Estimates, from a fitted model

# ML-estimated refractive index; ML-estimated bulk modulus [GPa]; ML-estimated linear coefficient of thermal expansion [10⁻⁶ K⁻¹]; ML-estimated melting point [kelvin]; ML-estimated volume per atom [Å³]
Na3CoF6 1.40, 47, 25.4, 988, 12.33
Y0.8Yb0.2TaO4 2.03, 170, 7.7, 2301, 12.06
Pb4Zn3O7 2.41, 53, 12.9, 1144, 16.26
GaAgSeS 2.55, 58, 6.9, 1134, 22.8
Ge4Ag10O13 2.16, 80, 9.4, 1036, 14.32
RbAlH24Se2O20 1.48, 20, 29.5, 490, 9.89
Sc2Ta2O7Cl2 1.99, 90, 6.8, 1885, 15.07
BaTi(AsO4)2 1.87, 55, 8.1, 1426, 14.55
KSe2O6F2 1.54, 16, 34.2, 443, 15.92
Na3Li3Gd2F12 1.39, 56, 21.9, 1020, 12.33
CsAlGeO4 1.62, 46, 11.3, 1519, 17.23
Rb2Sr2S3O12 1.56, 38, 24.3, 1134, 15.27
In0.3Si0.7S 2.66, 27, 12.5, 997, 22.9
BaGdCuBO5 2.09, 110, 11.7, 1696, 12.53
Mg2SiS4 2.17, 60, 11.8, 1506, 19.82
MgGeP2 2.95, 71, 4.3, 1318, 21.9
Na2Cd2Mo3O12 1.86, 52, 15.5, 1116, 14.55
Na0.2Li1.8O 1.63, 76, 23.6, 1395, 8.79
P21/c Rb2NaS2O14Ag12 2.07, 57, 21.0, 920, 15.81
Sn3Ti2(PbO3)5 2.55, 110, 9.2, 1498, 13.27
Rb1.88K0.12Mn2S3O12 1.57, 41, 19.4, 1081, 14.18
CaSi(PS4)2 2.19, 28, 14.1, 988, 23.0
FeMo2HSe8 3.36, 28, 14.8, 870, 22.6
NaLiSeSO6 1.60, 35, 27.0, 765, 12.82